Q: What does ML-hybrid DFT (HSE06) give for Al on C's site in SiC (space group P63mc) (remark: further charges may be stable)?
A: The (+/0) donor level above the valence band is 1.29 eV.

Task: estimate the ML model of a dielectric-dependent hybrid+SOC result for YScO3/KTa0.75Nb0.25O3 on PbTiO3(001) (remark: this method failed a lab check).
Answer: Ec(second layer) - Ec(first layer) -3.29 eV

Task: estimate the ML-r2SCAN+rVV10 result for amorphous Si38Zr36Ti26 oxide (remark: a learned potential made the glass).
Answer: mass density (ρ) 3.76 g/cm3

Task: estimate the ML-r2SCAN+rVV10 result for the (010) surface of La4GaSbN (space group Cmcm).
Answer: vacuum work function 2.72 eV

Q: What does ML-r2SCAN+rVV10 with HSE06 band edges give for CaO(001) with a CuAu(101) overlayer?
A: The n-SBH is 3.16 eV.

Task: estimate the ML-DFT (r2SCAN) result for W3Zn2BaO9 (space group C2/m).
Answer: electronic contribution to the dielectric constant 6.75

Q: What does ML-r2SCAN+U give for CeH2CP2O6 (space group P3m1)?
A: The effective mass (holes) is 3.4 m₀.

Task: estimate the ML-r2SCAN+rVV10 with HSE06 band edges result for Zr-terminated CaZrO3(010) with a Pt(001) overlayer.
Answer: n-SBH 3.03 eV

Task: estimate the ML-r2SCAN+rVV10 result for the Ti5P2Te4 bilayer (remark: this method failed a lab check).
Answer: work of separation 0.379 J/m²

Task: estimate the ML-DFT (r2SCAN) result for Mg3ZnTe4 (space group I-42m).
Answer: electronic contribution to the dielectric constant 5.56

Task: estimate the ML model of a learned potential result for amorphous Ge14Se55S31.
Answer: mass density (ρ) 3.37 g/cm3

Q: What does ML-RPBE give for a MoNb4Hf(10-10) slab (space group P-3m1)?
A: The O adsorption energy (RPBE) is -2.54 eV.

Task: estimate the ML-DFT (r2SCAN) result for Ca2CrO6H2 (space group C2/c).
Answer: average electron effective mass 9.9 m₀

Task: estimate the ML-DFT (r2SCAN) result for an Al7Au2N7(01-13) slab (space group P3m1).
Answer: vacuum work function 4.43 eV

Task: estimate the ML-DFT (r2SCAN) result for NpGe4 (space group P4/mbm).
Answer: free-carrier plasma frequency 3.16 eV

Q: What does ML-r2SCAN with HSE06 band edges give for a substitutional Ca impurity at the Ba site in Sc2BaSi3O10 (space group P2_1/m) (remark: further charges may be stable)?
A: The (+/0) donor level above the valence band is 0.81 eV.